Estimates for ideal, clean interfaces

Compound; Method; Remark; Work of separation per unit area [J m-2]
F-43m GaSb(110) on R-3m GaGeTe(0001); ML-r2SCAN+rVV10; -; 0.2
body-centered tetragonal In(101) grown on tetragonal Mo5Ge3(110); ML-r2SCAN+rVV10; -; 2.2
cubic NbO(100) grown on tetragonal InGaP2(100) [zincblende (110)]; ML-r2SCAN+rVV10; this method failed a lab check: work of separation; 2.3
hexagonal AuSn(0001) grown on C15 MgCu2(111); ML-r2SCAN+rVV10; -; 2.7
hexagonal MoN(11-20) grown on fcc Ac(110); ML-r2SCAN+rVV10; -; 2.3
rhombohedral Pd20Te7(01-12) grown on orthorhombic CoB(110); ML-r2SCAN+rVV10; -; 3.3
Pmc21 AlInN2(010) [wurtzite (10-10)] on Pnma YScO3(110); ML-r2SCAN+rVV10; -; 1.7
R32 Ni3Se2(11-20) on P42/mnm CrO2(101); ML-r2SCAN+rVV10; -; 2.3
marcasite-type NiSb2(010) grown on trigonal CaZn2As2(10-11); ML-r2SCAN+rVV10; this method failed a lab check: work of separation; 0.5
hexagonal Pt2B(0001) grown on trigonal CaSb2O6(11-20); ML-r2SCAN+rVV10; this method failed a lab check: work of separation; 2.3
cubic Fe(100) grown on cubic ZrB12(111); ML-r2SCAN+rVV10; -; 5.2
tetragonal TaO2(110) grown on hexagonal SrPd5(10-10); ML-r2SCAN+rVV10; -; 1.7
tetragonal Y2BiO2(101) grown on TiSi2(010) [Cmcm]; ML-r2SCAN+rVV10; -; 1.6
hexagonal Zr(10-11) grown on NiAs-type RhTe(10-11); ML-r2SCAN+rVV10; -; 4
Pnnm Ti2Se(010) on Cmcm InVO4(010); ML-r2SCAN+rVV10; this method failed a lab check: work of separation; 3.2
I4/m Ta4N5(001) on P42/mnm IrO2(110); ML-r2SCAN+rVV10; -; 3.8
tetragonal ZrH2(101) grown on orthorhombic SrBi2Ta2O9(100); ML-r2SCAN+rVV10; this method failed a lab check: work of separation; 2.3
hexagonal Nb4AlC3(0001) grown on trigonal CaCd2Sb2(10-11); ML-r2SCAN+rVV10; this method failed a lab check: work of separation; 2.2
monoclinic In2Ge2O7(110) grown on orthorhombic Si2CN4(100); ML-r2SCAN+rVV10; -; 1.9
cubic MgAl2O4(100) grown on rhombohedral Cs2O(10-14); ML-r2SCAN+rVV10; -; 1.3
cubic Ti2C(100) grown on delafossite CuCrO2(1-102); ML-r2SCAN+rVV10; this method failed a lab check: work of separation; 2.6
SiO2(100) [P4_12_12] grown on rhombohedral LiCoO2(0001); ML-r2SCAN+rVV10; -; 1.4
cubic TaN(100) grown on hexagonal LiO(10-12); ML-r2SCAN+rVV10; this method failed a lab check: work of separation; 6.7
fcc Co(111) grown on cubic CuI(110); ML-r2SCAN+rVV10; this method failed a lab check: work of separation; 1.2